Machine-learning estimates, not calculations

1. Fm-3m TiN(100) on I4/mmm Y2BiO2(103): ML-estimated r2SCAN+rVV10 ideal work of separation 1.11 J m⁻²
2. Ti2N(210) (P4_2/mnm)/CaF2(110) (Fm-3m) interface: ML-estimated r2SCAN+rVV10 (remark: this method failed a lab check: work of separation) ideal work of separation 0.91 J m⁻²
3. ZrO2(001) (P4_2/nmc)/MgGeP2(001) (I-42d) interface: ML-estimated r2SCAN+rVV10 ideal work of separation 1.22 J m⁻²
4. Pd(111)/C49-structured TiSi2(001): ML-estimated r2SCAN+rVV10 (remark: this method has passed no lab check, and failed one on pairs that react) ideal work of separation 4.28 J m⁻²
5. Pd4S(100) (P-42_1c)/Bi2Al4O9(010) (Pbam) interface: ML-estimated r2SCAN+rVV10 (remark: this method failed a lab check: work of separation) ideal work of separation 0.84 J m⁻²
6. Sr(001)/ZrN(001): ML-estimated r2SCAN+rVV10 (remark: this method has passed no lab check, and failed one on pairs that react) ideal work of separation 0.93 J m⁻²
7. Ag3PSe4(010) (Pmn2_1)/KYS2(0001) (R-3m) interface: ML-estimated r2SCAN+rVV10 ideal work of separation 0.38 J m⁻²
8. PdSi(011) (Pnma)/Co2Si(100) (Pnma) interface: ML-estimated r2SCAN+rVV10 ideal work of separation 4.07 J m⁻²
9. HoAs(100) (Fm-3m)/Ca2AsI(10-14) (R-3m) interface: ML-estimated r2SCAN+rVV10 (remark: this method failed a lab check: work of separation) ideal work of separation 0.64 J m⁻²
10. PrPt2(110) (Fd-3m)/ThCl4(100) (I4_1/amd) interface: ML-estimated r2SCAN+rVV10 (remark: this method failed a lab check: work of separation) ideal work of separation 0.91 J m⁻²
11. Pd3Te2(021) (Cmcm)/Li2S(111) (Fm-3m) interface: ML-estimated r2SCAN+rVV10 (remark: this method failed a lab check: work of separation) ideal work of separation 0.65 J m⁻²
12. HfC(100) (Fm-3m)/FeSe2(010) (Pnnm) interface: ML-estimated r2SCAN+rVV10 (remark: this method failed a lab check: work of separation) ideal work of separation 0.85 J m⁻²
13. BaAg5(11-21) (P6/mmm)/Nb3Au(100) (Pm-3n) interface: ML-estimated r2SCAN+rVV10 ideal work of separation 2.49 J m⁻²
14. Pt(001) on OsO2(110) (rutile structure): ML-estimated r2SCAN+rVV10 (remark: this method has passed no lab check, and failed one on pairs that react) ideal work of separation 2.08 J m⁻²
15. TiO2(101) (I4_1/amd)/Sr2PdO3(001) (Immm) interface: ML-estimated r2SCAN+rVV10 ideal work of separation 1.07 J m⁻²
16. Rh(001)/W2B(101): ML-estimated r2SCAN+rVV10 (remark: this method has passed no lab check, and failed one on pairs that react) ideal work of separation 6 J m⁻²
17. YSi(001) (Cmcm)/Na2PtO2(011) (Immm) interface: ML-estimated r2SCAN+rVV10 (remark: this method failed a lab check: work of separation) ideal work of separation 1.45 J m⁻²
18. YSe(100) (Fm-3m)/ZnAl2O4(100) (Fd-3m) interface: ML-estimated r2SCAN+rVV10 (remark: this method failed a lab check: work of separation) ideal work of separation 2.53 J m⁻²
19. Fm-3m Ag(100) on Pnnm PtGe2(010): ML-estimated r2SCAN+rVV10 ideal work of separation 1.94 J m⁻²
20. CoGa3(001) (P4_2/mnm)/WS2(0001) (P6_3/mmc) interface: ML-estimated r2SCAN+rVV10 (remark: this method failed a lab check: work of separation) ideal work of separation 0.76 J m⁻²
21. Pd2Ge(11-21) (P-62m)/SrAg5(0001) (P6/mmm) interface: ML-estimated r2SCAN+rVV10 ideal work of separation 2.23 J m⁻²
22. Au(001)/CoSi(001): ML-estimated r2SCAN+rVV10 (remark: this method has passed no lab check, and failed one on pairs that react) ideal work of separation 2.53 J m⁻²
23. Fm-3m Au(100) on P-3m1 SiTe2(01-11): ML-estimated r2SCAN+rVV10 ideal work of separation 1.22 J m⁻²
24. Ti3O(0001) (P-31c)/LaGa2(0001) (P6/mmm) interface: ML-estimated r2SCAN+rVV10 ideal work of separation 3.45 J m⁻²
25. AuSn4(001) (Ccce)/Ir(100) (Fm-3m) interface: ML-estimated r2SCAN+rVV10 ideal work of separation 3.51 J m⁻²
26. Ti5Si3(10-11) (P6_3/mcm)/In2Si2O7(010) (C2/m) interface: ML-estimated r2SCAN+rVV10 (remark: this method failed a lab check: work of separation) ideal work of separation 3.46 J m⁻²
27. P21/c MoO2(100) on I41/amd ScPO4(110): ML-estimated r2SCAN+rVV10 (remark: this method failed a lab check: work of separation) ideal work of separation 1.3 J m⁻²
28. TeO3(0001) (R-3c)/SrGeTeO6(0001) (P312) interface: ML-estimated r2SCAN+rVV10 ideal work of separation 1.65 J m⁻²
29. Ir2Si(001) (Pnma)/Ta3AlC2(0001) (P6_3/mmc) interface: ML-estimated r2SCAN+rVV10 ideal work of separation 5.41 J m⁻²
30. Pb(001)/TiN(110): ML-estimated r2SCAN+rVV10 (remark: this method has passed no lab check, and failed one on pairs that react) ideal work of separation 1.32 J m⁻²
31. WB2(10-12) (P6_3/mmc)/CuSe2(001) (Pnnm) interface: ML-estimated r2SCAN+rVV10 ideal work of separation 2.51 J m⁻²
32. Ta2B(001) (I4/mcm)/Co(100) (Fm-3m) interface: ML-estimated r2SCAN+rVV10 ideal work of separation 6.07 J m⁻²